Estimated by a model fitted to DFT

Ti (0001)/Ti<sub>5</sub>Si<sub>3</sub> (10−10) interface
functional: ML-predicted r2SCAN+rVV10
remark: this method has passed no lab check, and failed one on pairs that react
work of separation: 4.32 J/m2

Fm-3m Au (111)/Fd-3m LuIr<sub>2</sub> (100) junction
functional: ML-predicted r2SCAN+rVV10
work of separation: 2.96 J/m2

P4/mbm Ta<sub>3</sub>B<sub>2</sub> (110)/P4<sub>2</sub>/nmc HfO<sub>2</sub> (100) junction
functional: ML-predicted r2SCAN+rVV10
remark: this method failed a lab check: work of separation
work of separation: 2.41 J/m2

Pnma Cr<sub>3</sub>C<sub>2</sub> (001)/Cmce CoGe<sub>2</sub> (111) junction
functional: ML-predicted r2SCAN+rVV10
work of separation: 3.69 J/m2

Ir (111)/Ti-terminated Ti<sub>2</sub>SC (0001) interface
functional: ML-predicted r2SCAN+rVV10
remark: this method has passed no lab check, and failed one on pairs that react
work of separation: 5.93 J/m2

Pm-3m Ni3Si(110) on R-3c Al2O3(01-12)
functional: ML-predicted r2SCAN+rVV10
remark: this method failed a lab check: work of separation
work of separation: 1.72 J/m2

Pm-3m SrMg (110)/F-43m SiC (110) junction
functional: ML-predicted r2SCAN+rVV10
remark: this method failed a lab check: work of separation
work of separation: 2.14 J/m2

Pbcn W<sub>2</sub>C (101)/Pnma PtSi (100) junction
functional: ML-predicted r2SCAN+rVV10
work of separation: 4.22 J/m2